Estimated by a model fitted to DFT

Compound & Functional & Remark & Work of separation [J/m²] \\
\hline
C15 ZrW2 (110)/hexagonal CdSe (11-20) & surrogate r2SCAN+rVV10 & this method failed a lab check: work of separation & 2.38 \\
orthorhombic CrB (010)/tetragonal NbAs (001) & surrogate r2SCAN+rVV10 & - & 4.66 \\
antifluorite Ir2P (111)/tetragonal Ti5Se4 (100) & surrogate r2SCAN+rVV10 & - & 1.81 \\
orthorhombic Nb3B4 (101)/anti-ThCr2Si2-type La2BiO2 (101) & surrogate r2SCAN+rVV10 & - & 2.11 \\